Machine-learning estimates, not calculations

formula; space group; system; theory; result
polar orthorhombic HfO2; -; Li_Hf-Ti_Hf complex; ML-predicted HSE06; energy released by the reaction Li_Hf(-3) + Ti_Hf(0) → Li_Hf–Ti_Hf(-3) 0.38 eV
silicon; -; Pd on Si's site next to interstitial F; estimated HSE06; binding energy of the 0 complex 1.05 eV
α-GaN; -; Hf on Ga's site next to interstitial Ga; ML-predicted HSE06; charge-neutral pair binding energy 0.65 eV
β-Ga2O3; -; substitutional lithium on the gallium sublattice next to strontium replacing a gallium atom; surrogate HSE06; complex binding energy for total charge -3 -0.6 eV
HfZrO4; Pc; complex of Cu substituting for Zr and Zn on the Zr site, an ordered alloy; ML-predicted HSE06; binding energy of the -1 complex 1.12 eV
4H-SiC; P63mc; La on C's site next to vanadium (V, which isn't a vacancy) on Si's site; ML-predicted HSE; pairing energy (> 0 is attractive) for neutral defects 1.74 eV
wurtzite AlN; -; Ga_Al substitutional defect directly beside the Lu_Al substitutional defect; ML-HSE06; binding energy of the complex formed via Ga_Al(0) + Lu_Al(0) → Ga_Al–Lu_Al(0) -0.02 eV
diamond; -; Pt atom occupying a C site beside a P atom occupying a C site; ML-estimated HSE06; binding energy with pair and constituents neutral 2.93 eV